Crystal, Space group, Method, Static ε_r
dimagnesium silicate, "Pnma, no. 62", ML-HSE06, 7.1
F₆GaInV, "P312, no. 149", ML-r2SCAN+U and HSE06, 11.0
KEuO2, R-3m, ML-PBEsol+U, 15.1
GeNiO₄Tl₂, "P1̄, no. 2", ML-PBEsol+U, 19.6
Mn₃O₁₆P₄Sn, "Pm, no. 6", ML-r2SCAN and HSE06, 8.2
strontium zincate, "P3₁21, no. 152", ML-r2SCANh, 12.7
K₇Mo₃O₁₃, "Cmc2₁, no. 36", ML-r2SCAN+U and HSE06, 6.50
NdIn2N4Br, P21, ML-r2SCAN, 15.9